VTe$_2$/TiS$_3$ monolayer by ML-r2SCAN+rVV10 with HSE06 band edges (remark: this method failed a lab check) -> Φ$_{Bn}$ 0.36 eV
triclinic Ba$_3$AlN$_3$ (space group P$\bar{1}$) by ML-r2SCAN (remark: without LO-TO splitting) -> highest Γ-point phonon frequency 640 cm^-1